Estimated by a model fitted to DFT

monoclinic HfO2 (space group P21/c), F on O's site next to La on Hf's site / ML-estimated DFT-HSE06 / pairing energy (positive = bound) for EF at midgap: 0.56 eV
C (space group Fd-3m), Zr on C's site next to interstitial C / surrogate DFT-HSE06 / pairing energy (positive = bound) for EF at midgap: 2.43 eV
3C-SiC (space group F-43m), Sn on Si's site next to interstitial N / ML-DFT-HSE06 (remark: shallow levels aren't counted) / acceptor level (0/−) below Ec: 0.53 eV
monoclinic zirconia (space group P2_1/c, monoclinic), complex formed by substitutional Sc on the Zr site and substitutional Se on the O site / ML-DFT-HSE06 / pairing energy (positive = bound) for (Sc_Zr-Se_O)³⁺ from Sc_Zr⁻ + Se_O⁴⁺: 1.48 eV